Estimated by a model fitted to DFT

formula & method & remark & result \\
\hline
Ag(110) (Fm-3m)/ScRh₃(110) (Pm-3m) & ML-predicted r2SCAN+rVV10 & - & interface separation energy 3.5 J m-2 \\
RbNdS₂(0001) (R-3m)/GeAsSe(001) (Pnna) & ML-predicted r2SCAN+rVV10 & - & interface separation energy 0.3 J m-2 \\
InGaN₂(110) (Pmc2₁) [wurtzite (10-10)]/Cu₂HgSiSe₄(110) (Pmn2₁) & ML-predicted r2SCAN+rVV10 & - & interface separation energy 0.9 J m-2 \\
Pm-3n V3Sb(110) on P4/mmm NbIr(110) & ML-predicted r2SCAN+rVV10 & - & interface separation energy 5.2 J m-2 \\
PtCoO₂(0001) (R-3m)/ZnS(110) (F-43m) & ML-predicted r2SCAN+rVV10 & this method failed a lab check: work of separation & interface separation energy 2.6 J m-2 \\
TbZn(100) (Pm-3m)/Ca(111) (Fm-3m) & ML-predicted r2SCAN+rVV10 & - & interface separation energy 1.5 J m-2 \\
F-43m ZnSe(110) on P-43m Cu3NbS4(110) & ML-predicted r2SCAN+rVV10 & - & interface separation energy 0.7 J m-2 \\
P63mc MoN(10-10) on P63/mmc Re(0001) & ML-predicted r2SCAN+rVV10 & - & interface separation energy 4.2 J m-2 \\
V(110) coating on C(001) (diamond type) & ML-predicted r2SCAN+rVV10 & this method failed its lab check & work of interfacial separation per unit area 5.2 J m-2 \\
NbGe₂(10-10) (P6₂22)/BaTiO₃(100) (P4mm) & ML-predicted r2SCAN+rVV10 & this method failed a lab check: work of separation & interface separation energy 1.9 J m-2 \\
ThTe(110) (Pm-3m)/CaSnO₃(0001) (R-3) & ML-predicted r2SCAN+rVV10 & this method failed a lab check: work of separation & interface separation energy 0.8 J m-2 \\
Ir₂P(100) (Fm-3m)/NaCl(100) (Fm-3m) & ML-predicted r2SCAN+rVV10 & this method failed a lab check: work of separation & interface separation energy 0.7 J m-2 \\